Estimated by a model fitted to DFT

Q: What does surrogate r2SCAN give for interstitial Te atoms, q = +2 in Ge (diamond-cubic)?
A: The migration barrier is 1.41 eV.

Task: estimate the estimated HSE06 result for N at a site normally held by O directly beside substitutional Ti on the Zn site in InGaZnO4 (P2/m) (an ordered alloy).
Answer: energy released by the reaction N_O(-1) + Ti_Zn(+2) → N_O–Ti_Zn(+1) 1.23 eV

Task: estimate the ML-HSE06 result for the Ge_Si-S_Si complex in 3C-SiC.
Answer: complex binding energy, Ge_Si(0) + S_Si(+2) → Ge_Si–S_Si(+2) -0.02 eV

Q: What does ML-HSE06 give for the 1NN complex of substitutional Zn on the Al site with substitutional Mg on the Al site in rhombohedral perovskite LaAlO3?
A: The binding energy (Fermi level at mid-gap) is -0.13 eV.

Task: estimate the ML-estimated HSE06 result for Nb at a site normally held by Mo immediately neighbouring Ge on the Mo sublattice in 2H-MoS2.
Answer: charge-conserving binding energy for Ge_Mo(0) + Nb_Mo(-1) → Ge_Mo–Nb_Mo(-1) -0.07 eV

Q: What does ML-HSE06 give for a single Cl interstitial immediately neighbouring a single C atom replacing O in α-Al2O3 (R-3c)?
A: The association energy for C_O(0) + Cl_i(0) → C_O–Cl_i(0) is 2.41 eV.

Task: estimate the ML-HSE06 result for a complex of Sn at a site normally held by Ga and a single C interstitial at nearest-neighbour separation in hexagonal GaN (remark: shallow levels aren't counted).
Answer: location of ε(+1/0) above the valence band edge 2.33 eV

Q: What does estimated HSE06 give for a Ge_Zr substitution next to interstitial K in m-ZrO2?
A: The association energy for Ge_Zr(-2) + K_i(+1) → Ge_Zr–K_i(-1) is 0.87 eV.

Task: estimate the ML-predicted r2SCAN result for F on the Mo site paired with a Mo vacancy in Mo (Im-3m) (bcc).
Answer: kinetic barrier to long-range diffusion 1.14 eV

Q: What does ML-HSE06 give for vanadium in an interstitial position next to Sc at a substitutional site in Si (elemental silicon) (remark: shallow levels aren't counted)?
A: The transition level above valence band (+2/+1) is 0.04 eV.

Q: What does ML-estimated HSE06 give for Sr on Zn's site next to a vacancy of Zn in sphalerite ZnTe?
A: The reaction energy gain for Sr_Zn(0) + v_Zn(-1) → Sr_Zn–v_Zn(-1) is 0.4 eV.

Task: estimate the ML-estimated HSE06 result for Pt on interstitial sites, q = 0 in SnO2 (rutile).
Answer: migration barrier 0.8 eV

Q: What does ML-estimated HSE06 give for the I_As substitutional defect paired with I on the As sublattice at nearest-neighbour distance in zinc-blende GaAs (F-43m) (remark: shallow levels aren't counted)?
A: The ε(+2/0) referenced to the valence band edge is 1.24 eV.

Q: What does surrogate r2SCAN give for interstitial Se atoms, q = +1 in bulk hexagonal BN?
A: The activation energy for migration is 0.31 eV.

Task: estimate the ML-HSE06 result for aluminum on the hafnium site paired with a F_i interstitial in HfO2 (Pca21).
Answer: reaction energy gain for Al_Hf(0) + F_i(0) → Al_Hf–F_i(0) 1.5 eV

Task: estimate the ML-HSE06 result for substitutional O on the P site adjacent to a single Fe atom replacing In in ZB InP.
Answer: binding energy for all-neutral constituents 1.25 eV